1. In(101) on Y2Si2O7(111) (thortveitite structure): ML-r2SCAN+rVV10 with HSE06 band edges n-type Schottky barrier 2.27 eV